monoclinic B2O5Rb4 in C2/c; ML-hybrid DFT (HSE06); optical permittivity ε_opt: 2.39
TaGaCuI5Cl3 in P21/c; ML-DFT (r2SCAN); ion-clamped dielectric constant (r²SCAN): 4.80